Estimated by a model fitted to DFT

4H-SiC (space group P63mc), first-neighbour pair formed by the Bi_C substitutional defect and substitutional Bi on the Si site
functional: ML-HSE06
remark: shallow levels aren't counted
energy of the 0/-1 transition below the conduction band bottom: 0.24 eV

diamond cubic Si (space group Fd-3m), interstitial Ni next to interstitial vanadium (V, which isn't a vacancy)
functional: ML-HSE06 hybrid DFT
remark: shallow levels aren't counted
transition level below conduction band (+2/+1): 0.85 eV

HfZrO4 (space group Pc), complex of one Lu atom in place of a host Hf atom and Ti occupying one Hf site at nearest-neighbour separation, an ordered alloy
functional: estimated HSE06
association energy for Lu_Hf(-1) + Ti_Hf(-1) → Lu_Hf–Ti_Hf(-2): -0.12 eV

β-Si3N4, nearest-neighbor pair of zirconium on the silicon site and magnesium replacing a silicon atom
functional: estimated HSE06
binding energy (positive if they attract) (Mg_Si(-1) + Zr_Si(0) → Mg_Si–Zr_Si(-1)): 0.17 eV

polar orthorhombic HfO2, complex of In in place of one Hf atom and a Mn_i interstitial
functional: ML-estimated HSE06
remark: shallow levels aren't counted
-3/-4 transition level relative to the CBM (downward): 0.31 eV

cubic Y2O3 (space group Ia-3), nearest-neighbor pair of a potassium interstitial and iodine on the oxygen site
functional: surrogate HSE06
binding energy with the Fermi level at the conduction band's bottom: 0.21 eV

wurtzite BeO (space group P63mc), Li-on-Be substitution adjacent to P substituting for O
functional: surrogate HSE06
remark: shallow levels aren't counted
+1/0 level relative to the VBM: 2.36 eV

wurtzite GaN, Fe_Ga-Mn_Ga pair
functional: estimated HSE06
binding energy (positive if they attract) (Fe_Ga(0) + Mn_Ga(-1) → Fe_Ga–Mn_Ga(-1)): 0.22 eV

GaSb, B(i)(-1), zinc-blende
functional: ML-estimated HSE06
migration barrier: 0.69 eV

CaF2 (space group Fm-3m), S on the F site paired with a F vacancy carrying total charge 0, fluorite-type
functional: ML-estimated HSE06
diffusion barrier: 1.75 eV

β-Ga2O3, Mo substituting for Ga paired with interstitial Li
functional: estimated HSE06
binding energy (positive if they attract) (Mo_Ga(+1) + Li_i(+1) → Mo_Ga–Li_i(+2)): -0.35 eV

2H-WSe2 (space group P63/mmc), Ta_W-Ta_W complex
functional: ML-estimated HSE06
binding energy (positive if they attract) (Ta_W(-1) + Ta_W(-1) → Ta_W–Ta_W(-2)): -0.56 eV